Approximate values: calculated results with some random noise added.

The bulk-to-interface segregation energy ΔE<sub>seg</sub> (In<sub>0.5</sub>Ga<sub>0.5</sub>As bulk reference) for the In<sub>0.5</sub>Al<sub>0.5</sub>As/In<sub>0.5</sub>Ga<sub>0.5</sub>As(001) heterojunction with an interfacial F interstitial (1.44×10¹⁴ per cm²), according to approximate HSE, is -0.83 eV.
With exchange and correlation described by approximate HSE, the segregation energy from bulk Ge for F_i at the Si<sub>0.5</sub>Ge<sub>0.5</sub>/Ge(001) heterointerface (1.55×10¹⁴ per cm²) (remark: the alloy is an ordered stand-in) is about -0.27 eV.
Within the approximate HSE approximation, the segregation energy from bulk Si for Si<sub>0.5</sub>Ge<sub>0.5</sub> on (111) Si with In substitution for either Ge or Si at the interface (1.95×10¹⁴ per cm²) (remark: the alloy is an ordered stand-in) takes the value -0.3 eV.
Estimated bulk-to-interface segregation energy ΔE<sub>seg</sub> (Si<sub>0.75</sub>Ge<sub>0.25</sub> bulk reference) for Si<sub>0.75</sub>Ge<sub>0.25</sub> on (001) Si with Te substitution for either Ge or Si at the interface (1.69×10¹⁴ per cm²) (remark: the alloy is an ordered stand-in) (approximate HSE): 0.0 eV.
